Properties predicted by machine learning (not calculations):

ML-r²SCAN+rVV10 run on Cs6Te2Se in P1 (remark: without LO-TO splitting) finished: top optical phonon = 125 cm⁻¹
ML-r²SCAN run on Pd3SnInBa in P6/mmm (remark: without LO-TO splitting) finished: top optical phonon = 197 cm⁻¹
ML-r²SCAN run on In2(CN2)3 in R-3c (remark: without LO-TO splitting) finished: top optical phonon = 2219 cm⁻¹
ML-PBEsol+U run on V3Ca5O13 in P-3 (remark: without LO-TO splitting) finished: top optical phonon = 947 cm⁻¹
ML-r²SCAN run on B6O3N4 in Fdd2 (remark: without LO-TO splitting) finished: top optical phonon = 1561 cm⁻¹
ML-r²SCANh run on CdBa2O3 in C2/c (remark: without LO-TO splitting) finished: top optical phonon = 562 cm⁻¹
ML-r²SCAN run on YbCa2SbO6 in R-3 (remark: without LO-TO splitting) finished: top optical phonon = 722 cm⁻¹
ML-r²SCAN+rVV10 run on EuCsI3 in P4/mbm (remark: without LO-TO splitting) finished: top optical phonon = 137 cm⁻¹
ML-r²SCAN+rVV10 run on C10H20O4 in P-1 (remark: without LO-TO splitting) finished: top optical phonon = 3158 cm⁻¹
ML-r²SCAN+rVV10 run on SrNpBr6 in R-3 (remark: without LO-TO splitting) finished: top optical phonon = 201 cm⁻¹
ML-r²SCAN+D4 run on Sn2InCuSiN4 in P-1 (remark: without LO-TO splitting) finished: top optical phonon = 931 cm⁻¹
ML-PBE0 run on H41C24NO12 in P1 (remark: without LO-TO splitting) finished: top optical phonon = 3434 cm⁻¹
ML-HSE06 run on Hg3W2O9 in P21/m (remark: without LO-TO splitting) finished: top optical phonon = 1003 cm⁻¹
ML-r²SCAN+U run on IrMnCa2O6 in P21/c (remark: without LO-TO splitting) finished: top optical phonon = 686 cm⁻¹
ML-r²SCAN+rVV10 run on Au2O7C2 in Pba2 (remark: without LO-TO splitting) finished: top optical phonon = 1606 cm⁻¹
ML-r²SCAN+rVV10 run on BiTcTl2SeCl7 in P-1 (remark: without LO-TO splitting) finished: top optical phonon = 327 cm⁻¹